Machine-learning estimates for known or invented materials (not simulated directly)

Task: estimate the ML-DFT-r2SCAN result for HfY₂Pt [Cmcm].
Answer: ε″ (interband, 1 eV) 30.8

Q: What does ML-r2SCAN+rVV10 give for CuTe₅ [R3̄]?
A: The ε″ (interband, 1 eV) is 65.

Q: What does ML-DFT-r2SCAN give for Hf₄PbGaC₂ [P6̄m2]?
A: The ε″ (interband, 1 eV) is 29.1.

Q: What does ML-DFT-r2SCAN give for Ba₂Y₂Ge₂O [I4/mmm]?
A: The ε″ (interband, 1 eV) is 12.7.

Task: estimate the ML-DFT-r2SCAN result for Pd₄Pt₃Ga [C2/m].
Answer: ε″ (interband, 1 eV) 57

Task: estimate the ML-DFT-r2SCAN result for Ba₂PtAg₃Pb₄ [P4̄m2].
Answer: ε″ (interband, 1 eV) 25.5

Q: What does ML-DFT-r2SCAN give for Sr₂Fe₂Mn₃ [Cmcm]?
A: The ε″ (interband, 1 eV) is 27.3.

Task: estimate the ML-DFT-r2SCAN result for Zr₃Pt₂Ga₄ [Imm2].
Answer: ε″ (interband, 1 eV) 30.3

Task: estimate the ML-DFT-r2SCAN result for PdAgAu [C2].
Answer: ε″ (interband, 1 eV) 21.0

Q: What does ML-DFT-r2SCAN give for Ca₂Ni₄Al₃Sn [P4̄m2]?
A: The ε″ (interband, 1 eV) is 33.4.

Q: What does ML-DFT-r2SCAN give for CaLa₅YGe₃Pt₄ [P4̄m2]?
A: The ε″ (interband, 1 eV) is 22.7.

Task: estimate the ML-DFT-r2SCAN result for Hf₂Mn₃Co₃Pt₉Au₃ [P2/m].
Answer: ε″ (interband, 1 eV) 37.1

Task: estimate the ML-DFT-r2SCAN result for Mn₃In [P4/nmm].
Answer: ε″ (interband, 1 eV) 32.5

Task: estimate the ML-DFT-r2SCAN result for La₅VAg₂ [Immm].
Answer: ε″ (interband, 1 eV) 47.2

Task: estimate the ML-DFT-r2SCAN result for GaW₃Co₄ [I4/mmm].
Answer: ε″ (interband, 1 eV) 43.6

Q: What does ML-DFT-r2SCAN give for Sc3CuC4 [Immm]?
A: The ε″ (interband, 1 eV) is 21.6.

Task: estimate the ML-DFT-r2SCAN result for Ca₂SnMn [Imm2].
Answer: ε″ (interband, 1 eV) 17.6

Q: What does ML-DFT-r2SCAN give for Y₃Ga₄Bi₂ [R3̄c]?
A: The ε″ (interband, 1 eV) is 35.0.

Q: What does ML-DFT-r2SCAN give for Ni4Pd4Pb [P-6m2]?
A: The ε″ (interband, 1 eV) is 47.0.

Task: estimate the ML-DFT-r2SCAN result for TaV₂W₃Mo₆ [Cmmm].
Answer: ε″ (interband, 1 eV) 36.1

Task: estimate the ML-r2SCAN+rVV10 result for SnI3 [Pmm2].
Answer: ε″ (interband, 1 eV) 1.56

Task: estimate the ML-DFT-r2SCAN result for La₄CoAu [R3̄].
Answer: ε″ (interband, 1 eV) 45.9

Q: What does ML-DFT-r2SCAN give for Hf₄Ir₂Al [Fmm2]?
A: The ε″ (interband, 1 eV) is 44.6.

Task: estimate the ML-DFT-r2SCAN result for Y₃Ga₂₀Ge₆ [Fm3̄m].
Answer: ε″ (interband, 1 eV) 92